Machine-learning estimates for real and hypothetical materials

Formula & Space group & Method & Predicted electronic band gap [eV] \\
\hline
rhombohedral KNaICl & R3m, no. 160 & ML-r2SCAN & 4.31 \\